# Machine-learning estimates for materials that may not exist (not calculations)

ML-DFT (r2SCAN) run on YGdS2F2 (P4mm, #99) finished: CBM effective mass = 0.42 m_e
ML-r2SCAN+U+rVV10 run on MgZrBr6 (P-31m, #162) finished: CBM effective mass = 3.0 m_e
ML-DFT (r2SCAN) run on MgEuH4 (Pmm2, #25) finished: CBM effective mass = 0.82 m_e
ML-r2SCAN+U+rVV10 run on niahite (NH4MnPO4·H2O) finished: CBM effective mass = 0.48 m_e
ML-DFT (r2SCAN) run on Ta3ZrLaO11 (C2, #5) finished: CBM effective mass = 2.64 m_e
ML-r2SCAN+U run on TiAlTe2O8 (P-1, #2) finished: CBM effective mass = 2.04 m_e
ML-r2SCAN+rVV10 run on C6H16Cl2GeN8 (C2/c, #15) finished: CBM effective mass = 5.1 m_e
ML-r2SCAN+U run on CuNi2SbO6 (P1) finished: CBM effective mass = 5.3 m_e
ML-DFT (r2SCAN) run on PaLiAsN (P4/nmm, #129) finished: CBM effective mass = 0.82 m_e
ML-r2SCAN+U run on HgF2·H2O (P4/nmm, #129) finished: CBM effective mass = 0.42 m_e
ML-r2SCAN+rVV10 run on Hg2TeI2 (I-42d, #122) finished: CBM effective mass = 0.174 m_e
ML-r2SCAN+rVV10 run on Na2FrSbS4 (I-42m, #121) finished: CBM effective mass = 0.77 m_e